Estimates from a network trained on simulations

- CuNiSn4Ge4 (space group C2/m, no. 12): ML-r2SCAN meta-GGA bulk modulus 68 GPa
- Ti6VIr5 (space group Cmmm): ML-r2SCAN meta-GGA bulk modulus 231 GPa
- PbSc2Te3Se (space group C2): ML-r2SCAN meta-GGA bulk modulus 41 GPa
- Hf4LaC4 (space group C2/m, no. 12): ML-r2SCAN meta-GGA bulk modulus 164 GPa